Surrogate-model predictions

ML-predicted r2SCAN+rVV10 run on tetragonal CuMnAs(001) deposited on cubic CsPbBr3(100) (remark: this method failed a lab check: work of separation) finished: separation work = 0.91 J/m^2
ML-predicted r2SCAN+rVV10 run on Fm-3m Pb(111) on Pa-3 PtAs2(110) (remark: this method failed a lab check: work of separation) finished: separation work = 1.38 J/m^2
ML-predicted r2SCAN+rVV10 run on monoclinic Ni3Sn4(100) deposited on Chevrel-phase Mo3Te4(10-11) finished: separation work = 1.47 J/m^2
ML-predicted r2SCAN+rVV10 run on R-3m Pt3Te4(0001) on P21/c LaVO4(010) (remark: this method failed a lab check: work of separation) finished: separation work = 0.3 J/m^2
ML-predicted r2SCAN+rVV10 run on P213 CoSi(100) on P63/mmc Hf2S(10-10) finished: separation work = 2.66 J/m^2
ML-predicted r2SCAN+rVV10 run on P-3m1 TiSe2(0001) on Pm-3m ZrRh3(111) finished: separation work = 1.94 J/m^2
ML-predicted r2SCAN+rVV10 run on rhombohedral MoB2(10-14) deposited on trigonal CaMg2As2(0001) (remark: this method failed a lab check: work of separation) finished: separation work = 1.53 J/m^2
ML-predicted r2SCAN+rVV10 run on I4/m Ti5Se4(100) on Pm-3m ZrRh3(100) finished: separation work = 2.64 J/m^2
ML-predicted r2SCAN+rVV10 run on Fm-3m Pd(110) on I4/mmm La2BiO2(103) finished: separation work = 2.21 J/m^2
ML-predicted r2SCAN+rVV10 run on R-3c LaAlO3(10-14) on Fm-3m Cs2SnCl6(110) finished: separation work = 0.26 J/m^2
ML-predicted r2SCAN+rVV10 run on MgCu2-type ScNi2(111) deposited on hexagonal MoS2(0001) (remark: this method failed a lab check: work of separation) finished: separation work = 1.64 J/m^2
ML-predicted r2SCAN+rVV10 run on P3121 Te(10-10) on I4/mmm Ca4P2O(001) finished: separation work = 0.87 J/m^2